Machine-learning estimates, not calculations

Q: What does estimated HSE06 give for a nearest-neighbor pair of silicon in place of one oxygen atom and substitutional sodium on the lanthanum sublattice in A-La2O3 (remark: shallow levels aren't counted)?
A: The energy of the +2/0 transition below the conduction band bottom is 2.14 eV.

Task: estimate the ML-estimated HSE06 result for C on Si's site next to a vacancy of Hf in hafnon (HfSiO4) (remark: shallow levels aren't counted).
Answer: depth of the -3/-4 level below the CBM 4.68 eV

Q: What does ML-estimated HSE06 give for an extra, interstitial Mn atom beside a Si_Ge substitution in germanium (remark: shallow levels aren't counted)?
A: The ε(+1/0) measured down from the conduction band edge is 0.15 eV.

Q: What does estimated HSE06 give for Nb on Al's site next to a vacancy of Al in θ-Al2O3 (remark: shallow levels aren't counted)?
A: The 0/-1 transition level relative to the CBM (downward) is 5.11 eV.